Compound & Symmetry & System & Functional & Remark & Result \\
\hline
N₄YZr₃ (100) & Pm3̄m, No. 221 & - & an ML model of the study of adsorption in HSE06+D4 (starting from r2SCAN's structures) & - & S adsorption energy (HSE06+D4) -2.04 eV \\
IrPd2Al & I-4m2 & (001) surface & ML-r²SCAN & - & γ_surf 1.94 J m-2 \\
Fe₂Mn₂O₁₉Ta₂Zr₄ & C2/m, No. 12 & - & ML-r2SCAN+U & - & shear modulus 91 GPa \\
Nb₄N₅ deposited on CdTe(110) & - & - & ML-r²SCAN & - & γ_int 1.47 J m-2 \\
Ca₄CuO₆RuSi & P3̄m1, No. 164 & O interstitial migration, path: the easiest & ML-r2SCAN on a learned potential's paths & - & diffusion barrier 0.96 eV \\
amorphous Be56Ga44 oxide & - & - & ML-r²SCAN & a learned potential made the glass & energy of formation (E_form) -2.59 eV per atom \\
Ca2CoTaO6 & P1 & Sb on Co's site, in the growth that favours it most & ML-r2SCAN with HSE06 band edges & further charges may be stable & formation energy (EF = Eg/2) -0.21 eV \\
HfMo₆Ta & Amm2, No. 38 & - & ML-r²SCAN & - & predicted Eg 0.00 eV \\
Y2NBr3 & C2/m & - & ML-r2SCAN+rVV10 & - & shear modulus 16.9 GPa \\
P63/mmc Cr2AlC(0001) on Pmc21 AlGaN2(010) [wurtzite (10-10)] & - & - & ML-r2SCAN+rVV10 & this method failed a lab check & work of separation W_sep 3.30 J m-2 \\
Al₂Ge₂Nd₂O₂₁Sn₂Sr₇ & P4₂/m, No. 84 & - & ML-r²SCAN & - & hole mass 2.10 m0 \\
Ta(110)–B-ended CuAl2-structured Ta₂B(001) interface & - & - & ML-r2SCAN+rVV10 & this method failed a lab check & work of separation W_sep 5.52 J m-2 \\
amorphous 37.9Ta₂O₅–57.1SiO₂–5Sc₂O₃ (mol%) & - & - & ML-HSE & a learned potential made the glass & predicted Eg (with band tails) 4.96 eV \\
ordered SrZr₀.₅Ti₀.₅Ni₃ & P6₃/mmc, No. 194 & - & ML-r²SCAN & - & compression modulus 87 GPa \\
Mg₃P₁₄ & P2₁/c, No. 14 & - & ML-r²SCAN & - & electron effective mass 0.96 m0 \\
amorphous 48.1P₂O₅–51.9SiO₂ (mol%) & - & - & ML-r2SCAN+rVV10 & a learned potential made the glass & elastic modulus 56 GPa \\
BaYCuSe3 & Cmcm & (130) surface & an ML model of the study of adsorption in HSE06+D4 (starting from r2SCAN's structures) & - & O adsorption energy (HSE06+D4) 1.65 eV \\
Ir(111)–molybdite-structured MoO₃(100) interface & - & - & ML-r2SCAN+rVV10 & this method failed a lab check & work of separation W_sep 0.76 J m-2 \\
amorphous Ge29Sb10Se61 & - & - & ML-r2SCAN+D3 & a learned potential made the glass & energy of formation (E_form) -0.18 eV per atom \\
CuTiSi2O7 & P2/c & - & ML-r²SCAN & - & electron effective mass 17.0 m0 \\
AlFeMg₄ (100) & I4/mcm, No. 140 & - & ML-r²SCAN & - & E_vac − EF 3.60 eV \\
B20-type GeMn & - & - & ML-r²SCAN & - & average linear thermal expansion coefficient at 300 K 27.0 ppm/K \\
Ti & P6/mmm, No. 191 & dilute Al solute & ML-r²SCAN & - & enthalpy of dissolution of the solute from its elemental form -0.91 eV \\
Yb on ZnO(0001) & - & - & ML-r2SCAN with HSE06 band edges & this method failed a lab check & n-type barrier height -0.05 eV \\
BaMoO₆Sb & P312, No. 149 & - & ML-HSE & - & predicted Eg 2.04 eV \\
N₃Pd₄Zn₂ & I422, No. 97 & - & ML-r²SCAN & - & resistivity ρ at 300 K 50 micro-ohm cm \\
Au(001)–CrB-structured VB(111) interface & - & - & ML-r2SCAN+rVV10 & this method failed a lab check & work of separation W_sep 2.99 J m-2 \\
F₆InSi & R3̄, No. 148 & Si and In on each other's sites, charge: 0 & ML-r2SCAN+U & - & energy cost of swapping two nearby atoms 3.25 eV \\
monolayer antimonene on Pb(110) & - & - & ML-r2SCAN+rVV10 & - & ideal work of separation (unrelaxed) 0.45 J m-2 \\
Pd₃P deposited on 3C-SiC(110) & - & - & ML-r²SCAN & - & γ_int 1.62 J m-2 \\
amorphous Ti1O1.22N0.52 on 3C-SiC & - & - & ML-r2SCAN with hybrid band edges & a learned potential made the glass; this method failed a lab check & electron barrier height 0.38 eV \\
Cs2K2PdPtC4 & P41212 & temperature: 300 & ML-r²SCAN & - & κL (avg., isotopically pure, 300 K, r2SCAN-BTE) 1.69 W/(m K) \\